* Al<sub>0.125</sub>Ga<sub>0.875</sub>As<sub>0.5625</sub>Sb<sub>0.4375</sub>/Al<sub>x</sub>Ga<sub>1−x</sub>Sb (x = 0.3125) heterojunction (substrate: GaAs(001)): ML-HSE06+SOC (remark: this method failed a lab check) ΔE<sub>v</sub> (Al<sub>0.125</sub>Ga<sub>0.875</sub>As<sub>0.5625</sub>Sb<sub>0.4375</sub> relative to Al<sub>0.3125</sub>Ga<sub>0.6875</sub>Sb) -0.48 eV
* In<sub>x</sub>Ga<sub>1−x</sub>P (x = 0.5)/Al<sub>x</sub>Ga<sub>1−x</sub>As (x = 0.375) heterojunction (substrate: GaAs(001)): ML-HSE06+SOC (remark: this method failed a lab check) ΔE<sub>v</sub> (In<sub>0.5</sub>Ga<sub>0.5</sub>P relative to Al<sub>0.375</sub>Ga<sub>0.625</sub>As) -0.27 eV